Neural-network predictions.

ML-DFT-r2SCAN run on Lu2Mn2O5 [P43212] finished: specific heat at constant volume at 298 K = 0.344 J/(g K)
ML-r2SCAN+rVV10 run on Sc3Ag3HgSe7 [P-421m] finished: specific heat at constant volume at 298 K = 0.275 J/(g K)
ML-DFT-r2SCAN run on iridium diarsenide (IrAs2) [P21/c] finished: specific heat at constant volume at 298 K = 0.201 J/(g K)
ML-DFT-r2SCAN run on RaPbSi2O6 [Cmcm] finished: specific heat at constant volume at 298 K = 0.309 J/(g K)
ML-DFT-r2SCAN run on MgGa2O(BO3)2 [R-3m] finished: specific heat at constant volume at 298 K = 0.638 J/(g K)
ML-r2SCAN+U+rVV10 run on MnAl2Cl8 [C2/c] finished: specific heat at constant volume at 298 K = 0.624 J/(g K)
ML-r2SCAN+rVV10 run on Ba4BeSe5 [I-4] finished: specific heat at constant volume at 298 K = 0.248 J/(g K)
ML-r2SCAN+U run on NiGa2GeO6 [R3] finished: specific heat at constant volume at 298 K = 0.500 J/(g K)
ML-DFT-r2SCAN run on SrYAgTe2O [Cmcm] finished: specific heat at constant volume at 298 K = 0.256 J/(g K)
ML-DFT-r2SCAN run on LiBi4Nb3O14 [C2/c] finished: specific heat at constant volume at 298 K = 0.324 J/(g K)
ML-DFT-r2SCAN run on SrMg4TiO(VO4)4 [P4212] finished: specific heat at constant volume at 298 K = 0.691 J/(g K)
ML-r2SCAN+rVV10 run on Ag3TaSe3Te [R3m] finished: specific heat at constant volume at 298 K = 0.222 J/(g K)
ML-r2SCAN+U run on SnMnTi2O6 [R3] finished: specific heat at constant volume at 298 K = 0.543 J/(g K)
ML-DFT-r2SCAN run on Ca2CrAlO5 [Ima2] finished: specific heat at constant volume at 298 K = 0.698 J/(g K)
ML-DFT-r2SCAN run on Y12NbC20 [I23] finished: specific heat at constant volume at 298 K = 0.429 J/(g K)
ML-DFT-r2SCAN run on Sc2Hf3C4 [P-3m1] finished: specific heat at constant volume at 298 K = 0.255 J/(g K)
ML-r2SCAN+U run on Ba3Sr3V2Sn4O18 [C2/m] finished: specific heat at constant volume at 298 K = 0.397 J/(g K)
ML-DFT-r2SCAN run on chromium tantalate (CrTaO4) [Pmmm] finished: specific heat at constant volume at 298 K = 0.367 J/(g K)
ML-DFT-r2SCAN run on PrHo3Te6 [P21/m] finished: specific heat at constant volume at 298 K = 0.173 J/(g K)
ML-r2SCAN+rVV10 run on SbOF [Cc] finished: specific heat at constant volume at 298 K = 0.398 J/(g K)
ML-DFT-r2SCAN run on Mg6HfO8 [Fm-3m] finished: specific heat at constant volume at 298 K = 0.625 J/(g K)
ML-DFT-r2SCAN run on CsCaH2F [P4/mmm] finished: specific heat at constant volume at 298 K = 0.461 J/(g K)
ML-r2SCAN+U run on cadmium telluromolybdate (CdMoTeO6) [P-421m] finished: specific heat at constant volume at 298 K = 0.404 J/(g K)
ML-DFT-r2SCAN run on BaCa4Sc3Ir4Se24 [P-31c] finished: specific heat at constant volume at 298 K = 0.277 J/(g K)
ML-r2SCAN+rVV10 run on Cd4MnSe5 [I-4] finished: specific heat at constant volume at 298 K = 0.268 J/(g K)
ML-DFT-r2SCAN run on Ta4RhN4 [Pc] finished: specific heat at constant volume at 298 K = 0.197 J/(g K)
ML-DFT-r2SCAN run on LaCu2 [P6/mmm] finished: specific heat at constant volume at 298 K = 0.275 J/(g K)
ML-r2SCAN+rVV10 run on Nd3Th2Ag3Te10 [P-421m] finished: specific heat at constant volume at 298 K = 0.178 J/(g K)
ML-DFT-r2SCAN run on Hf9Ni2P4 [P4/mbm] finished: specific heat at constant volume at 298 K = 0.187 J/(g K)
ML-r2SCAN+U run on V2CrSnHg2Pd2O16 [P-1] finished: specific heat at constant volume at 298 K = 0.385 J/(g K)
ML-r2SCAN+rVV10 run on Ba6TeS5 [C2/m] finished: specific heat at constant volume at 298 K = 0.261 J/(g K)
ML-DFT-r2SCAN run on Sc2Cu3Si [P63/mmc] finished: specific heat at constant volume at 298 K = 0.451 J/(g K)